| Formula | Theory | Remark | Formation energy [eV/atom] |
|---|---|---|---|
| amorphous tantalum-tellurium-selenium (2 at.% Ta, 90 at.% Te and 8 at.% Se) | ML-r2SCAN+rVV10 | a learned potential made the glass | 0.1 |
| amorphous Al-Si-B-O (cation ratio Al:Si:B = 40:36:24) | ML-r2SCAN+rVV10 | a learned potential made the glass | -2.9 |
| amorphous tantalum-antimony-selenium (4 at.% Ta, 38 at.% Sb and 58 at.% Se) | ML-r2SCAN+rVV10 | a learned potential made the glass | -0.2 |
| amorphous gallium-magnesium-silicon-tellurium (28 at.% Ga, 21 at.% Mg, 8 at.% Si and 43 at.% Te) | ML-r2SCAN+rVV10 | a learned potential made the glass | -0.4 |
| amorphous In-Ga-W-O (cation ratio In:Ga:W = 70:18:12) | ML-r2SCAN+rVV10 | a learned potential made the glass | -1.9 |
| iron-niobium-aluminum glass (52 at.% Fe, 39 at.% Nb and 9 at.% Al) | ML-r2SCAN meta-GGA | a learned potential made the glass | 0.1 |
| amorphous Ba22.5Si22.5O30.3N24.8 | ML-r2SCAN+rVV10 | a learned potential made the glass | -2.2 |
| cobalt-iron-boron glass (46 at.% Co, 46 at.% Fe and 8 at.% B) | ML-r2SCAN meta-GGA | a learned potential made the glass | 0.1 |
| amorphous Sn-Zn-In-Si-O (cation ratio Sn:Zn:In:Si = 42:24:18:16) | ML-r2SCAN+rVV10 | a learned potential made the glass | -1.9 |
| amorphous Te-Zr-Nb-O (cation ratio Te:Zr:Nb = 46:41:13) | ML-r2SCAN+rVV10 | a learned potential made the glass | -2.4 |
| amorphous Si85H11Ca4 at 2.491 g/cm³ | ML-r2SCAN+rVV10 | a learned potential made the glass | 0.2 |
| amorphous Nb-Hf-Ta-O (cation ratio Nb:Hf:Ta = 54:40:6) | ML-r2SCAN+rVV10 | a learned potential made the glass | -3.2 |
| cobalt-iron-hafnium glass (58 at.% Co, 32 at.% Fe and 10 at.% Hf) | ML-r2SCAN meta-GGA | a learned potential made the glass | 0.0 |
| amorphous zirconium-tantalum-boron-phosphorus (32 at.% Zr, 17 at.% Ta, 32 at.% B and 19 at.% P) | ML-r2SCAN meta-GGA | a learned potential made the glass | -0.7 |
| amorphous Al41Si38La21 oxynitride with 11% N | ML-r2SCAN+rVV10 | a learned potential made the glass | -3.0 |
| amorphous La-Ba-O (cation ratio La:Ba = 65:35) | ML-r2SCAN+rVV10 | a learned potential made the glass | -3.4 |
| amorphous germanium-selenium-sulfur (28 at.% Ge, 53 at.% Se and 19 at.% S) | ML-r2SCAN+rVV10 | a learned potential made the glass | -0.2 |
| amorphous Ta-Al-Si-O (cation ratio Ta:Al:Si = 46:43:11) | ML-r2SCAN+rVV10 | a learned potential made the glass | -3.1 |
| amorphous Te60P25Ti15 oxide | ML-r2SCAN+rVV10 | a learned potential made the glass | -1.7 |
| amorphous Zr-Si-B-O (cation ratio Zr:Si:B = 60:30:10) | ML-r2SCAN+rVV10 | a learned potential made the glass | -3.3 |
| amorphous Al24.3Si10.1Hf7.5O30.8N27.3 | ML-r2SCAN+rVV10 | a learned potential made the glass | -2.3 |
| amorphous Si28.8Al7.8Zr4.5O19.4N39.4 | ML-r2SCAN+rVV10 | a learned potential made the glass | -1.8 |
| amorphous Zn-Mg-B-Ga-O (cation ratio Zn:Mg:B:Ga = 53:31:11:5) | ML-r2SCAN+rVV10 | a learned potential made the glass | -2.1 |
| a-Si0.85B0.1Y0.05O0.85N0.72 | ML-r2SCAN+rVV10 | a learned potential made the glass | -2.0 |